ML-r²SCAN with HSE06's shift gives amorphous lanthanum boron oxide (La0.56B0.44O1.5) (remark: a learned potential made the glass; this method failed a lab check) a predicted Tauc gap of 5.89 eV.
ML-r²SCAN with HSE06's shift predicts that amorphous bismuth zirconium hafnium oxide (Zr/(Bi+Zr+Hf) = 0.33, Hf/(Bi+Zr+Hf) = 0.14) (remark: a learned potential made the glass; this method failed a lab check) has a predicted Tauc gap of 3.52 eV.
ML-r²SCAN with HSE06's shift gives amorphous W–Ag–Te (40 at.% W, 12 at.% Ag and 48 at.% Te) (remark: a learned potential made the glass; this method failed a lab check) a predicted Tauc gap of 1.37 eV.
ML-r²SCAN with HSE06's shift predicts that amorphous indium germanium zinc oxide (Ge/(In+Ge+Zn) = 0.36, Zn/(In+Ge+Zn) = 0.27) (remark: a learned potential made the glass; this method failed a lab check) has a predicted Tauc gap of 2.66 eV.
ML-r²SCAN with HSE06's shift gives amorphous Si64Zr27Ge9 oxide (remark: a learned potential made the glass; this method failed a lab check) a predicted Tauc gap of 5.91 eV.
ML-r²SCAN with HSE06's shift predicts that amorphous Ba72P28 oxide (remark: a learned potential made the glass; this method failed a lab check) has a predicted Tauc gap of 4.85 eV.
ML-r²SCAN with HSE06's shift predicts that amorphous La81Hf10Ni9 oxide (remark: a learned potential made the glass; this method failed a lab check) has a predicted Tauc gap of 4.52 eV.
ML-r²SCAN with HSE06's shift predicts that amorphous aluminum scandium calcium oxide (Sc/(Al+Sc+Ca) = 0.3, Ca/(Al+Sc+Ca) = 0.2) (remark: a learned potential made the glass; this method failed a lab check) has a predicted Tauc gap of 5.72 eV.
ML-r²SCAN with HSE06's shift gives amorphous lanthanum tantalum lead oxide (Ta/(La+Ta+Pb) = 0.39, Pb/(La+Ta+Pb) = 0.1) (remark: a learned potential made the glass; this method failed a lab check) a predicted Tauc gap of 4.53 eV.
ML-r²SCAN with HSE06's shift predicts that amorphous ZrSiON (32.9 at.% Zr, 3.7 at.% Si, 44.4 at.% O and 19 at.% N) (remark: a learned potential made the glass; this method failed a lab check) has a predicted Tauc gap of 3.47 eV.
ML-r²SCAN with HSE06's shift gives amorphous niobium tantalum tellurium oxide (Ta/(Nb+Ta+Te) = 0.38, Te/(Nb+Ta+Te) = 0.21) (remark: a learned potential made the glass; this method failed a lab check) a predicted Tauc gap of 4.05 eV.
ML-r²SCAN with HSE06's shift gives amorphous SiMgON (26.4 at.% Si, 16.2 at.% Mg, 34.5 at.% O and 23 at.% N) (remark: a learned potential made the glass; this method failed a lab check) a predicted Tauc gap of 5.08 eV.
ML-r²SCAN with HSE06's shift predicts that amorphous indium silicon tin oxide (Si/(In+Si+Sn) = 0.22, Sn/(In+Si+Sn) = 0.06) (remark: a learned potential made the glass; this method failed a lab check) has a predicted Tauc gap of 2.66 eV.
ML-r²SCAN with HSE06's shift gives amorphous Ge–Te–Se (14 at.% Ge, 81 at.% Te and 5 at.% Se) (remark: a learned potential made the glass; this method failed a lab check) a predicted Tauc gap of 0.61 eV.
ML-r²SCAN with HSE06's shift predicts that amorphous silicon aluminum lithium strontium oxide (Al/(Si+Al+Li+Sr) = 0.23, Li/(Si+Al+Li+Sr) = 0.14, Sr/(Si+Al+Li+Sr) = 0.11) (remark: a learned potential made the glass; this method failed a lab check) has a predicted Tauc gap of 6.53 eV.
ML-r²SCAN with HSE06's shift gives amorphous As35Se65 (remark: a learned potential made the glass; this method failed a lab check) a predicted Tauc gap of 1.57 eV.
ML-r²SCAN with HSE06's shift predicts that amorphous Si48Cu27Ca13La12 oxide (remark: a learned potential made the glass; this method failed a lab check) has a predicted Tauc gap of 4.65 eV.
ML-r²SCAN with HSE06's shift predicts that amorphous Hf52Lu39Si9 oxynitride with 50% N (remark: a learned potential made the glass; this method failed a lab check) has a predicted Tauc gap of 3.38 eV.
ML-r²SCAN with HSE06's shift gives amorphous zirconium hafnium lutetium oxide (Hf/(Zr+Hf+Lu) = 0.28, Lu/(Zr+Hf+Lu) = 0.23) (remark: a learned potential made the glass; this method failed a lab check) a predicted Tauc gap of 5.21 eV.
ML-r²SCAN with HSE06's shift gives amorphous silicon tantalum titanium oxide (Ta/(Si+Ta+Ti) = 0.32, Ti/(Si+Ta+Ti) = 0.17) (remark: a learned potential made the glass; this method failed a lab check) a predicted Tauc gap of 4.69 eV.
ML-r²SCAN with HSE06's shift predicts that amorphous silicon potassium boron oxide (K/(Si+K+B) = 0.35, B/(Si+K+B) = 0.23) (remark: a learned potential made the glass; this method failed a lab check) has a predicted Tauc gap of 6.25 eV.
ML-r²SCAN with HSE06's shift gives amorphous Sn–Sb–Se (22 at.% Sn, 54 at.% Sb and 24 at.% Se) (remark: a learned potential made the glass; this method failed a lab check) a predicted Tauc gap of 0.27 eV.
ML-r²SCAN with HSE06's shift predicts that amorphous niobium zirconium oxide (Zr/(Nb+Zr) = 0.45) (remark: a learned potential made the glass; this method failed a lab check) has a predicted Tauc gap of 4.29 eV.
ML-r²SCAN with HSE06's shift predicts that amorphous aluminum scandium oxide (Al0.62Sc0.38O1.5) (remark: a learned potential made the glass; this method failed a lab check) has a predicted Tauc gap of 5.80 eV.
ML-r²SCAN with HSE06's shift predicts that amorphous aluminum tantalum hafnium oxide (Ta/(Al+Ta+Hf) = 0.37, Hf/(Al+Ta+Hf) = 0.17) (remark: a learned potential made the glass; this method failed a lab check) has a predicted Tauc gap of 4.94 eV.
ML-r²SCAN with HSE06's shift predicts that amorphous aluminum tantalum zirconium lanthanum oxide (Ta/(Al+Ta+Zr+La) = 0.11, Zr/(Al+Ta+Zr+La) = 0.08, La/(Al+Ta+Zr+La) = 0.05) (remark: a learned potential made the glass; this method failed a lab check) has a predicted Tauc gap of 5.32 eV.
ML-r²SCAN with HSE06's shift gives amorphous Cu67Ca33 oxynitride with 50% N (remark: a learned potential made the glass; this method failed a lab check) a predicted Tauc gap of 2.60 eV.
ML-r²SCAN with HSE06's shift predicts that amorphous Hf85Cu8Mg7 oxide (remark: a learned potential made the glass; this method failed a lab check) has a predicted Tauc gap of 4.73 eV.
ML-r²SCAN with HSE06's shift predicts that amorphous Ge–Sb–Se (48 at.% Ge, 28 at.% Sb and 24 at.% Se) (remark: a learned potential made the glass; this method failed a lab check) has a predicted Tauc gap of 0.32 eV.
ML-r²SCAN with HSE06's shift predicts that amorphous yttrium hafnium tantalum oxide (Hf/(Y+Hf+Ta) = 0.41, Ta/(Y+Hf+Ta) = 0.18) (remark: a learned potential made the glass; this method failed a lab check) has a predicted Tauc gap of 5.10 eV.
ML-r²SCAN with HSE06's shift predicts that amorphous Ge56Si44 oxide (remark: a learned potential made the glass; this method failed a lab check) has a predicted Tauc gap of 5.48 eV.
ML-r²SCAN with HSE06's shift gives amorphous Ge–As–Se (36 at.% Ge, 31 at.% As and 33 at.% Se) (remark: a learned potential made the glass; this method failed a lab check) a predicted Tauc gap of 0.80 eV.